# A fitted model's guesses for real and hypothetical materials (not calculations)

Crystal	Space group	System	Method	Remark	Result
LaSc2Al	P4/mmm	-	ML-r²SCAN	-	shear modulus G 34.1 GPa
Sr(111)–TaC(001) (rock salt type) interface	-	-	ML-r2SCAN+rVV10	this method failed a lab check	ideal work of separation 1.44 J/m^2
amorphous (GeO2)0.568(ZrO2)0.295(Bi2O3)0.053(ZnO)0.084	-	-	ML-r2SCAN+rVV10	a learned potential made the glass	mass density 5.04 g/cm3
monoclinic MgAl3Co3Pd(100) surface	#12	-	ML-r²SCAN	-	specific surface energy 1.71 J/m^2
cubic Ti6InSb(110) surface	#200	-	ML-PBEsol	-	specific surface energy 1.95 J/m^2
rhombohedral InIO3(11-20) surface	#160	-	ML-r2SCAN+rVV10	-	specific surface energy 0.67 J/m^2
Ta3AsTe3	P63/m	(11-20) surface	ML-r²SCAN	-	WF 4.61 eV
tetragonal CuAlGeTe4	#82	carriers: electrons	ML-HSE06 with spin-orbit coupling where it matters, over all directions	-	average electron effective mass 0.38 m_0
tetragonal WC3SO12	#87	-	ML-r²SCAN	-	compression modulus 23.0 GPa
tetragonal Ag2ZnSiTe4	#82	nitrogen on the tellurium site (NTe), Δμ at the growth limit of lowest defect ΔHf	ML-r2SCAN+rVV10 with HSE06 band edges	further charges may be stable	defect formation enthalpy with the Fermi energy at midgap 3.04 eV
tetragonal SrZnAsF	#129	tellurium on the fluorine site (TeF)	ML-r2SCAN with HSE06 band edges	further charges may be stable	(0/-1) CTL above the VBM 0.57 eV
Er3CuSnS7	P63	-	ML-r²SCAN	-	ε(0) 15.3